crystal, theory, estimated bandgap of Al0.5Ga0.5Sb [eV]
interface of AlxGa1−xSb (x = 0.5) with InxGa1−xSb (x = 0.25) (substrate: GaSb(001)), ML-HSE06 with spin–orbit coupling, 1.18